# Surrogate-model predictions for real and hypothetical materials

1. AlSn (P63/mmc), Al and Sn on each other's sites, charge: 0: ML-r²SCAN formation energy of a close antisite pair 0.70 eV